# Learned estimates of DFT results for known or invented materials

With ML-r2SCAN+rVV10, we obtain for Pd(001) on top of Pd2Si(10−11) (remark: this method failed a lab check) a work of separation (WoS) of 3.34 J/m2.
Calculations on Ti5Ge3/GaP(110) with ML-r2SCAN with HSE06 band edges (remark: this method failed a lab check) yield an n-SBH of 1.10 eV.
With ML-hybrid DFT (HSE06), we obtain for Y3U2O10 (space group C2/m) an ε_s of 22.5.
With ML-r2SCAN with HSE06 band edges, we obtain for ZrNi3/GaP(100) (remark: this method failed a lab check) an n-SBH of 1.08 eV.
Calculations on orthorhombic TlPu3CaNa2O10 (space group Pnnm) with ML-DFT (r2SCAN) yield a hole effective mass of 4.3 m0.
With ML-DFT (r2SCAN), we obtain for rhombohedral CoY3O6 (space group R-3) an optical dielectric constant of 4.61.
With ML-DFT (r2SCAN), we obtain for the (211) surface of Y2Ga3CuNi (space group P4/mmm) a surface energy γ of 1.31 J/m2.
Calculations on perovskite CaSnO3(001) covered by AlB2-type YSi2(10-11), coincidence cell 2 with ML-r2SCAN+rVV10 (remark: this method failed a lab check) yield a work of interfacial separation of 1.91 J/m2.
Calculations on Tl3Pt on amorphous HfO2 with ML-DFT (r2SCAN) (remark: a learned potential made the glass) yield a work of adhesion W_ad for rigid separation of 0.33 J/m2.
With ML-DFT (r2SCAN), we obtain for monoclinic SnInNb3 (space group P21/m) a ρ(300 K) of 73 uOhm cm.
Calculations on monoclinic Zn4AuPd (space group C2/m) with ML-DFT (r2SCAN) yield a shear elastic modulus of 30.7 GPa.
With ML-r2SCAN+D3, we obtain for amorphous Si31Sb15Se41S13 (remark: a learned potential made the glass) a predicted band gap E_g excluding band-tail states of 1.85 eV.
Calculations on the monolayer WSi2N4/Au(111) interface with ML-r2SCAN+rVV10 with HSE06 band edges (remark: this method failed a lab check) yield an n-SBH of 1.56 eV.
With ML-r2SCAN+rVV10 with HSE06 band edges, we obtain for the monolayer WSSe (S side down)/PdBi2 interface (remark: this method failed a lab check) an n-SBH of 0.26 eV.
With ML-DD-RSH-CAM, we obtain for a Cl atom occupying an O lattice site (Cl_O) in monoclinic PdN2O6 (space group P21/c) (remark: further charges may be stable) a (1+/0) CTL above the VBM of 1.96 eV.
With ML-r2SCAN+rVV10, we obtain for Rb10H3Cl4F3 (space group P1) a hole effective mass of 15.3 m0.